Estimated by a model fitted to DFT

ML-DFT (r2SCAN) predicts that F_i migration in zinc-blende ZnTe (+1 charge state) has a migration barrier of 0.73 eV.
ML-estimated DFT (r2SCAN) predicts that diffusion of the Mn_Ti-V_Ti complex in hcp Ti has a migration barrier of 0.64 eV.
estimated hybrid DFT (HSE06) predicts that Ge_i migration in zircon-type ZrSiO4 (+2 charge state) has a migration barrier of 0.73 eV.
estimated hybrid DFT (HSE06) gives N_i migration in rhombohedral LaAlO3 (+1 charge state) a migration barrier of 1.9 eV.
ML-DFT (r2SCAN) predicts that Cd migration by the vacancy mechanism in SiC (P63mc) (4H, on Si's site, paired with a vacancy of Si, charge -2) has a migration barrier of 3.47 eV.
ML-estimated DFT (r2SCAN) gives diffusion of the Ca_Si-V_Si complex in C54 TiSi2 a migration barrier of 1.89 eV.
estimated DFT (r2SCAN) gives Be_i migration in bulk 2H-WS2 (+2 charge state) a migration barrier of 0.63 eV.
ML-predicted DFT (r2SCAN) predicts that Se_i migration in rhombohedral YOF (neutral) has a migration barrier of 1.3 eV.
estimated DFT (r2SCAN) predicts that diffusion of the Nb_Ge-V_Ge complex in rutile GeO2 (-3 charge state) has a migration barrier of 3.31 eV.
ML-DFT (r2SCAN) predicts that B_i migration in fcc Ir has a migration barrier of 1.31 eV.
ML-predicted hybrid DFT (HSE06) predicts that diffusion of the Ta_Ga-V_Ga complex in wurtzite GaN (-1 charge state) has a migration barrier of 2.69 eV.
ML-predicted hybrid DFT (HSE06) gives Ge migration by the interstitial mechanism in BAs (F-43m) (zinc-blende, charge +2) a migration barrier of 1.96 eV.
estimated DFT (r2SCAN) predicts that I migration by the interstitial mechanism in Y2O3 (Ia-3) (bixbyite, charge +1) has a migration barrier of 1.24 eV.
ML-DFT (r2SCAN) gives In migration by the interstitial mechanism in SnO (P4/nmm) (tetragonal, charge +3) a migration barrier of 0.82 eV.
ML-DFT (r2SCAN) predicts that H migration by the interstitial mechanism in SnO2 (P42/mnm) (rutile, charge -1) has a migration barrier of 0.72 eV.
surrogate DFT (r2SCAN) gives diffusion of the W_Al-V_Al complex in corundum Al2O3 (-2 charge state) a migration barrier of 2.9 eV.
ML-predicted hybrid DFT (HSE06) gives Hf_i migration in β-Ga2O3 (+2 charge state) a migration barrier of 1.98 eV.
ML-hybrid DFT (HSE06) predicts that Y_i migration in zinc-blende GaAs (+3 charge state) has a migration barrier of 1.67 eV.
estimated hybrid DFT (HSE06) gives P migration by the vacancy mechanism in BeO (P63mc) (wurtzite, on O's site, paired with a vacancy of O, charge +3) a migration barrier of 2.78 eV.
ML-estimated DFT (r2SCAN) predicts that diffusion of the Ca_Zr-V_Zr complex in tetragonal ZrO2 (-6 charge state) has a migration barrier of 2.96 eV.
ML-hybrid DFT (HSE06) predicts that Pd_i migration in zinc-blende BN (neutral) has a migration barrier of 1.07 eV.
ML-predicted DFT (r2SCAN) gives Ag_i migration in hexagonal La2O3 (neutral) a migration barrier of 0.76 eV.